{"formula": "V5Si3 on AlGaN2(0001)", "xc": "ML-r2SCAN", "interface energy [J/m²]": 2.12}
{"formula": "Si7H10Se8O13", "sg": "I-4m2", "xc": "ML-r2SCAN+rVV10", "hole mass [m_e]": 4.1}
{"formula": "PbTiO3–BiAlxSc1−xO3 (x = 0.5) heterointerface, (001) orientation, at the in-plane lattice constant of GdScO3", "xc": "an ML model of a dielectric-dependent hybrid + SOC", "remark": "this method failed a lab check", "electron barrier from the first layer into the second [eV]": 0.54}
{"formula": "Ge4Se3S", "sg": "P-1", "case": "Co on Ge's site, in the growth that favours it most", "xc": "ML-r2SCAN+rVV10 with HSE06 band edges", "remark": "further charges may be stable", "formation energy with Fermi level in mid gap [eV]": 1.31}
{"formula": "(0001) In2Ti5Si3 surface", "sg": "R-3m", "xc": "an ML model of the study of adsorption in HSE06 (starting from r2SCAN's structures)", "adsorption energy of F by HSE06 [eV]": -2.63}
{"formula": "Ca13Cd2W3O24", "sg": "P2_1/c", "xc": "ML-HSE06", "electronic permittivity": 3.75}
{"formula": "MgZnSi2P4", "sg": "P222_1", "xc": "ML-r2SCAN+rVV10", "formation energy [eV/atom]": -0.43}
{"formula": "BaCdP2O7", "sg": "P-1", "case": "O vacancy (VO)", "xc": "ML-DD-RSH-CAM", "remark": "further charges may be stable", "transition level above valence band (0/-1) [eV]": 7.40}